Estimates for ideal, clean interfaces

With estimated r2SCAN+rVV10, we obtain for C2/c Ta6S(100)/Pm-3n Nb3Pt(110) a work of separation of 4.98 J/m². With estimated r2SCAN+rVV10, we obtain for F-43m SiGe(110)/P-4m2 Ga2AsP(112) [zincblende (110)] a work of separation of 2.47 J/m². With estimated r2SCAN+rVV10, we obtain for a cerium(001)/divanadium carbide (110) stack (remark: this method has passed no lab check, and failed one on pairs that react) a work of separation of 3.37 J/m². With estimated r2SCAN+rVV10, we obtain for P63/mmc nickel antimonide (10-11)/I4/mcm Cr5B3(001) a work of separation of 3.81 J/m². Calculations on P4/mmm PdHg(101)/Cmcm chromium monoboride (021) with estimated r2SCAN+rVV10 yield a work of separation of 3.11 J/m². With estimated r2SCAN+rVV10, we obtain for P4/nmm barium hydride iodide (001)/Cmcm Ca3VN3(001) a work of separation of 0.32 J/m². Calculations on P-62m tantalum nitride (11-20)/Fm-3m erbium antimonide (100) with estimated r2SCAN+rVV10 yield a work of separation of 1.35 J/m². Calculations on P6422 tantalum disilicide (0001)/Fm-3m sodium selenide (111) with estimated r2SCAN+rVV10 (remark: this method failed a lab check: work of separation) yield a work of separation of 1.03 J/m². With estimated r2SCAN+rVV10, we obtain for R-3c LaCuO3(01-12) on Cmce Bi2TeO6(010) (remark: this method failed a lab check: work of separation) a work of separation of 2.17 J/m². With estimated r2SCAN+rVV10, we obtain for Pm-3m TiRu(100)/Pnma LaAsTe(100) (remark: this method failed a lab check: work of separation) a work of separation of 2.72 J/m². With estimated r2SCAN+rVV10, we obtain for F-43m NiMnSb(100) on Im-3m K(100) a work of separation of 1.17 J/m². With estimated r2SCAN+rVV10, we obtain for Pbam Ti9Se2(010)/I4/mcm pentaniobium trisilicide (100) a work of separation of 2.83 J/m². With estimated r2SCAN+rVV10, we obtain for P42/n Zr3Si(110)/Pm-3m NdHg(110) a work of separation of 2.49 J/m². Calculations on Pm-3m TiIr3(111)/F-43m copper(I) chloride (110) with estimated r2SCAN+rVV10 (remark: this method failed a lab check: work of separation) yield a work of separation of 1.68 J/m². Calculations on P63/mmc V2AlC(0001) on Pa-3 PdAs2(100) with estimated r2SCAN+rVV10 yield a work of separation of 3.67 J/m². Calculations on a rhodium(001)/strontium oxide (110) stack with estimated r2SCAN+rVV10 (remark: this method failed a lab check: a work of adhesion's change between two substrates) yield a work of separation of 1.72 J/m². Calculations on C2/m Pt3Si(110)/Pm-3m PrHg(111) with estimated r2SCAN+rVV10 yield a work of separation of 3.72 J/m². With estimated r2SCAN+rVV10, we obtain for Fm-3m titanium carbide (100)/Fm-3m rubidium chloride (100) (remark: this method failed a lab check: work of separation) a work of separation of 0.24 J/m². With estimated r2SCAN+rVV10, we obtain for P4/mmm TiAlN2(001) [rock salt (100)]/P-3m1 hafnium ditelluride (0001) a work of separation of 1.16 J/m². Calculations on Pm-3m thallium bromide (110)/Fm-3m potassium chloride (100) with estimated r2SCAN+rVV10 yield a work of separation of 0.25 J/m². Calculations on Cmcm barium zinc oxysulfide (110)/P-3m1 praseodymium oxyselenide (0001) with estimated r2SCAN+rVV10 yield a work of separation of 1.12 J/m². With estimated r2SCAN+rVV10, we obtain for R-3m RbHoSe2(0001) on R-3m KErS2(0001) a work of separation of 1.27 J/m². With estimated r2SCAN+rVV10, we obtain for I41/amd molybdenum monoboride (001)/F-43m silicon carbide (110) (remark: this method failed a lab check: work of separation) a work of separation of 3.35 J/m². Calculations on Pm-3m nickel monoaluminide (110)/C2/c CaGa4O7(110) with estimated r2SCAN+rVV10 (remark: this method failed a lab check: work of separation) yield a work of separation of 1.97 J/m². With estimated r2SCAN+rVV10, we obtain for I4/mmm La2BiO2(101) on Ama2 Sr2SnS4(010) (remark: this method failed a lab check: work of separation) a work of separation of 1.09 J/m². With estimated r2SCAN+rVV10, we obtain for R-3c gallium oxide (01-12)/Fm-3m rubidium iodide (110) a work of separation of 0.4 J/m². With estimated r2SCAN+rVV10, we obtain for P42/mnm ruthenium dioxide (100)/Im-3m vanadium(100) a work of separation of 6.08 J/m². With estimated r2SCAN+rVV10, we obtain for Immm Nb3B4(001)/Pm-3m thorium monotelluride (100) a work of separation of 3.72 J/m². Calculations on W(110) on SrMoO4(001) (scheelite structure) with estimated r2SCAN+rVV10 (remark: this method failed a lab check: a work of adhesion's change between two substrates) yield a work of separation of 1.63 J/m². Calculations on P-3m1 titanium ditelluride (0001)/P-3m1 Ag2BaS2(0001) with estimated r2SCAN+rVV10 (remark: this method failed a lab check: work of separation) yield a work of separation of 0.52 J/m². Calculations on Fm-3m copper(110)/C2/c CaGa4O7(110) with estimated r2SCAN+rVV10 (remark: this method failed a lab check: work of separation) yield a work of separation of 1.61 J/m². Calculations on Fm-3m niobium nitride (100)/I4/mcm dimolybdenum boride (101) with estimated r2SCAN+rVV10 yield a work of separation of 3.77 J/m².